Approximate values from a learned model for real and hypothetical materials.

orthorhombic Y3Ge5 (010)/trigonal CaSb2O6 (11-20) junction by ML-r2SCAN+rVV10 => shortest distance across 2.01 Å
R-3m PdCoO2(0001) on Imm2 Cu2GeTe3(101) by ML-r2SCAN+rVV10 => contact potential -0.07 eV
BaN4O5F4 in Ccce by ML-r2SCAN + spin-orbit coupling => valence spin splitting 0.00 meV
NaAsSi2O6 in C2/c, at 300 K by ML-r2SCAN => heat capacity weighted anharmonic linewidth percent of frequency 2.45
CsHgCl3 in Pm-3m by ML-r2SCAN => estimated gap slope with log volume 0.27 eV
Mg3MoPt4 in I4/mmm by ML-r2SCAN => Poisson ratio 0.290
Ba2MgSi6O12N2 in P-3 by ML-r2SCAN => highest phonon frequency 1183 cm-1
ScZr2Pt9 in P-62m by ML-r2SCAN => states at the Fermi level 0.352 per eV per atom
Sc2Mn4Zn3C3 in C2/c by ML-r2SCAN => largest spin moment within a sphere 2.32 μB
FeCuAsI in P21/m by ML-r2SCAN+rVV10 => interband ε2 (3 eV) 9.2
SrNiPt3O8 in P-62m by ML-r2SCAN+U shifted to the HSE06 gap => birefringence at long wavelengths 0.239
(110) Tl3VSe4 surface in I-43m, from the bulk band edges by ML-r2SCAN+rVV10 => electron affinity 3.65 eV
Bi2RuFe in P4/mmm by ML-r2SCAN => magnetisation 0.000 T
KNaY2Mo4O16 in P-3m1 by ML-r2SCAN => gap slope with pressure -20 meV/GPa
MgNiO2 in R-3m by ML-r2SCAN+U => hole density of states mass 4.9 m_e
V3Sb2MoW2 in P42/mmc by ML-r2SCAN => interband ε2 (0.75 eV) 48.3